# ML estimates

| crystal | theory | remark | result |
|---|---|---|---|
| β-Al0.5In0.25Ga1.25O3/β-Al0.5In0.5GaO3 on β-Al0.5Ga1.5O3(010) | an ML model of a dielectric-dependent hybrid+SOC | this method failed a lab check | valence band lineup (β-Al0.5In0.25Ga1.25O3 measured from β-Al0.5In0.5GaO3) -0.13 eV |
| Pb0.5Ba0.5HfO3/Ba0.5Pb0.5Hf0.5Ti0.5O3, coherently strained to (001)-oriented BaZr0.5Sn0.5O3 | an ML model of a dielectric-dependent hybrid+SOC | this method failed a lab check | valence band lineup (Ba0.5Pb0.5HfO3 measured from Ba0.5Pb0.5Hf0.5Ti0.5O3) -0.02 eV |